Within ML-r2SCAN with HSE06 band edges, promethium incorporated on the silver sublattice in BaAgSeF (space group No. 129) (optimal growth conditions for forming the defect) (remark: further charges may be stable) is found to have a formation energy with Fermi level in mid gap of 3.21 eV. A vacancy on the selenium sublattice in Na2Hf2SnSe6 (space group No. 12) (optimal growth conditions for forming the defect) was studied in ML-r2SCAN+rVV10 with HSE06 band edges (remark: further charges may be stable), where its formation energy with Fermi level in mid gap equals 2.26 eV.